Calculated results with some random noise added

| Compound | Case | Theory | E_b for (Si_{Hf}–Ti_{Hf})′′′ formed from Si_{Hf}′′ + Ti_{Hf}′ (> 0 is attractive) [eV] |
|---|---|---|---|
| ferroelectric orthorhombic hafnium oxide | defect pair of a Ti-on-Hf substitution and a Si-on-Hf substitution | approximate HSE06 | -0.1 |